Estimated by a model fitted to DFT

Calculations on Fd3̄m La₂Hf₂O₇ (110) covered by Cmcm ZrGe₂ (010) with ML-estimated r2SCAN+rVV10 (remark: this method failed a lab check: work of separation) yield a work per unit area to separate the interface into two free surfaces of 1.37 J/m².
With ML-estimated r2SCAN+rVV10, we obtain for the O-terminated delafossite-structured PdCoO₂ (0001)/Na (110) interface (remark: this method has passed no lab check, and failed one on pairs that react) a reversible work per unit area to separate the interface into two free surfaces of 3.39 J/m².
Calculations on Hf(0001) on Sr2TiO4(001) (K2NiF4 structure) with ML-estimated r2SCAN+rVV10 (remark: this method failed a lab check: a work of adhesion's change between two substrates) yield a reversible work per unit area to separate the interface into two free surfaces of 1.67 J/m².
Calculations on Pm3̄m PrMg (100) covered by Fm3̄m Rh₂P (111) with ML-estimated r2SCAN+rVV10 yield a work per unit area to separate the interface into two free surfaces of 3.05 J/m².